Estimated by a model fitted to DFT

Compound; Symmetry; Case; Method; Remark; Result
monoclinic HfO2; P21/c; F on O's site next to La on Hf's site; estimated hybrid DFT (HSE06); shallow levels aren't counted; (+/0) thermodynamic transition level above the valence band edge 0.51 eV
gallium(III) nitride; No. 186; vacancy-assisted diffusion of substitutional P on Ga sites, wurtzite, triply negative; surrogate hybrid DFT (HSE06); -; migration barrier 3.12 eV